Approximate values: calculated results with some random noise added.

We report the approximate HSE06 binding energy (Fermi level at the host's own trapped hole's level, energy released on pairing) for a defect pair of Ta at the Hf position and Sc at the Hf position in baddeleyite-type HfO$_2$ (remark: the host may rearrange around Sc_Hf(+1)) as about 0.13 eV.
The approximate HSE06 functional places the (+2/0) transition level above the valence band for a defect pair of S at the O position and Li at the Ga position in monoclinic Ga$_2$O$_3$ at about 2.97 eV.
System: a vacancy of Si next to interstitial Li in alpha-quartz SiO2 (P3221) (remark: the atom fills the vacancy; v_Si–Li_i(-3) may not be converged); functional: approximate HSE06; (-2/-3) triple acceptor level below the conduction band: 3.01 eV.
Here the dopant energy at the interface relative to that in bulk In$_{0.25}$Ga$_{0.75}$N for the Bi-on-N substitutional defect at the interface of In$_{0.25}$Ga$_{0.75}$N on (0001)-oriented GaN (sheet concentration of 2.85×10¹⁴ atoms/cm²) is given by approximate HSE06 as 0.01 eV.
For Fm-3m CaS(100) on I41/a SrWO4(001), the VBM of the film relative to the substrate at the approximate r²SCAN+rVV10 with HSE06 band edges level of theory is 3.0 eV.
Density functional theory with approximate r2SCAN puts the dopant energy at the interface relative to that in bulk AlAs for Ge substituting for Al or Ga at the AlAs/GaAs(001) interface (sheet concentration of 1.56×10¹⁴ atoms/cm²) at about 0.08 eV.
In approximate r2SCAN, the lowest energy found relative to the nearest-neighbour configuration for defects 4.52 Å apart in charge state +1 associated with Bi on Si's site next to Ge on Si's site in diamond cubic Si (Fd-3m) is 0.05 eV.
For the segregation energy per defect for a Σ5(310) tilt boundary in copper with carbon occupying interstice 1, the large-volume host atom replaced by oxygen and the small-volume host atom removed, the approximate r2SCAN value is about -1.3 eV.
As for Mg substituting for Al or Ga at the AlAs/GaAs(001) interface (sheet concentration of 1.56×10¹⁴ atoms/cm²), the dopant energy at the interface relative to that in bulk AlAs with approximate HSE06 comes out at about -0.09 eV.
Approximate r2SCAN predicts the energy barrier for three-dimensional migration for migration of the As interstitial in zinc blende BN (net charge +5) (remark: In r2SCAN a form with the displaced host atom further from the guest, or the host further rearranged, lies up to 1.0 eV below the lowest compact form) to be 7.3 eV.
For GaAs/Al0.375Ga0.625P0.6875Sb0.3125 on GaAs(001), the VBM of the first layer relative to the second layer expected from approximate HSE06 + spin-orbit coupling is 0.06 eV.
Turning to the Rh host with vanadium solute at T = 800 K, the approximate r2SCAN Gibbs energy of GB segregation amounts to -0.1 eV.
Applied to a defect pair of a Cu interstitial defect and Si at the Hf position in baddeleyite-type HfO$_2$, approximate HSE06 gives the binding energy (Si$_\text{Hf}$[-1] + Cu$_\text{i}$[+1] ⇌ (Si$_\text{Hf}$–Cu$_\text{i}$)[0], energy released on pairing) as about 1.50 eV.
[approximate HSE06] The binding energy (Ga$_\text{Si}$[-1] + Cu$_\text{i}$[-1] ⇌ (Ga$_\text{Si}$–Cu$_\text{i}$)[-2], energy released on pairing) for Ga on Si's site next to interstitial Cu in α-quartz SiO2 (P3221) (remark: the host may rearrange around Ga_Si–Cu_i(-2); the host may rearrange around Cu_i(-1)) is 0.00 eV.
For reference, the approximate HSE06 + spin-orbit coupling CBM of the second layer relative to the first layer for the interface of In$_{0.5625}$Al$_{0.3125}$Ga$_{0.125}$Sb with InAlSb (In fraction 0.6875), pseudomorphic on In$_{0.5625}$Ga$_{0.4375}$Sb(001) is 0.09 eV.
Turning to a Σ3(112) grain boundary in Mo with O in hole 1, the approximate r2SCAN segregation energy per defect amounts to -1.55 eV.
As for migration of the Ni interstitial in zinc blende InP (singly positive, unpaired electrons: 1), the energy barrier for three-dimensional migration with approximate r2SCAN comes out at 0.74 eV.
